Surrogate-model predictions

α-Al2O3, single Sn atom replacing Al next to a single H interstitial by estimated HSE06 → complex binding energy, Sn_Al(0) + H_i(-1) → Sn_Al–H_i(-1) 1.2 eV
BN (space group F-43m), Re_B-Ni_i complex by ML-predicted HSE06 (remark: shallow levels aren't counted) → +3/+2 charge-state transition energy above the VBM 1.02 eV
tetragonal SrTiO3, C_Sr-F_O pair by estimated HSE06 → binding energy for C_Sr(-2) + F_O(+1) → C_Sr–F_O(-1) 0.32 eV
w-AlN, Zr_Al substitutional defect with an extra Fe atom between lattice sites as its nearest neighbour by ML-predicted HSE06 → binding energy (positive if they attract) (Fermi level at the valence band's top) -1.3 eV
HfO2 (space group Pca21), Ta_Hf-Te_O pair by surrogate HSE06 (remark: shallow levels aren't counted) → distance of the +3/+1 level below the conduction band 4.36 eV
zinc-blende GaAs, first-neighbour pair formed by a single W atom replacing Ga and Cl on the As sublattice by ML-HSE06 (remark: shallow levels aren't counted) → +2/+1 level, VBM-referenced 0.42 eV
α-quartz SiO2, Cr_i-K_i pair by surrogate HSE06 → binding energy with the Fermi level at the valence band's top -1.42 eV
wurtzite GaN, extra, interstitial H atom beside Zr in place of one Ga atom by surrogate HSE06 (remark: shallow levels aren't counted) → transition level above valence band (+2/0) 2.1 eV
beta-Ga2O3 (space group C2/m), extra, interstitial C atom next to interstitial H by estimated HSE06 (remark: shallow levels aren't counted) → transition level below conduction band (+3/+2) 2.14 eV
diamond cubic Si (space group Fd-3m), Lu occupying one Si site adjacent to a vacancy left by a missing Si atom by surrogate HSE06 (remark: shallow levels aren't counted) → position of the +1/0 level above the VBM 0.27 eV
β-Si3N4 (space group P63/m), Sn substituting for Si beside Al in place of one Si atom by ML-estimated HSE06 → pair binding energy at total charge -1 -0.09 eV
InGaZnO4 (space group P2/m), complex of aluminum on the zinc site and a lithium atom at an interstitial site, an ordered alloy by ML-estimated HSE06 → complex binding energy, Al_Zn(+1) + Li_i(+1) → Al_Zn–Li_i(+2) -0.42 eV
cubic diamond (carbon), substitutional vanadium dopant next to a substitutional selenium dopant by estimated HSE06 → binding energy (positive if they attract) (Fermi level at the conduction band's bottom) 1.7 eV
A-La2O3, nearest-neighbor pair of an extra, interstitial Cu atom and Sn in place of one La atom by surrogate HSE06 → energy released by the reaction Sn_La(+1) + Cu_i(+1) → Sn_La–Cu_i(+2) 0.4 eV
bulk 2H-WS2, first-neighbour pair formed by N occupying one S site and Sr on the W sublattice by estimated HSE06 → binding energy for N_S(0) + Sr_W(0) → N_S–Sr_W(0) 0.88 eV
bixbyite Y2O3, Si on Y's site next to Zn on Y's site by ML-estimated HSE06 → binding energy (positive if they attract) (Si_Y(+1) + Zn_Y(+1) → Si_Y–Zn_Y(+2)) 0.99 eV